These calculated values have been blurred a little, so none is exact

{"formula": "monoclinic HfO2", "case": "vacancy on the oxygen site beside zirconium substituting for hafnium", "xc": "approximate HSE06", "ε(+1/0) above the valence band maximum [eV]": 3.56}